# Properties predicted by machine learning for real and hypothetical materials

* In0.5625Al0.4375As0.4375P0.5625/GaAs on a (001) GaP substrate: ML-HSE06 + SOC (remark: this method failed a lab check) ΔEv (first layer relative to the second layer) -0.38 eV